Surrogate-model predictions

The Sb–Co complex (Sb_{Al}–Co_{i}) in rhombohedral perovskite lanthanum aluminum oxide was studied in ML-HSE, where its complex binding energy (> 0 is attractive) for neutral defects equals 0.44 eV.